# Surrogate-model predictions for materials that may not exist

Calculations on C18H12Ni2O4Ca (P-1) with ML-r²SCAN+rVV10 yield a formation energy of -0.27 eV per atom.